At the ML-r2SCAN level, Al29Ni52Y19 metallic glass (remark: a learned potential made the glass) shows a density of 6.01 g cm⁻³.
According to ML-r2SCAN+rVV10, a-Si14Sb9Se77 (remark: a learned potential made the glass) has a density of 4.08 g cm⁻³.